Surrogate-model predictions for materials that may not exist:

compound; method; remark; electron barrier from the semiconductor into the insulator [eV]
1L-MoTe₂ with a La₀.₈Hf₀.₂O₁.₆ overlayer; ML-r2SCAN with hybrid band edges; "a learned potential made the glass; this method failed a lab check"; 3.12
GaN with a Mg₀.₆Hf₀.₄O₁.₄ overlayer; ML-r2SCAN with hybrid band edges; "a learned potential made the glass; this method failed a lab check"; 1.58
4H-SiC with a Ga₀.₆Ta₀.₄O₁.₉ overlayer; ML-r2SCAN with hybrid band edges; "a learned potential made the glass; this method failed a lab check"; 0.30
1L-WSe₂ with a B₀.₆Sc₀.₄O₁.₅ overlayer; ML-r2SCAN with hybrid band edges; "a learned potential made the glass; this method failed a lab check"; 2.01